ML-r2SCAN+rVV10 gives Na2S(111) (Fm-3m) on a Ba2HfS4(110) (I4/mmm) substrate (remark: this method failed a lab check) an ideal work of separation (W_sep) of 0.33 J/m2.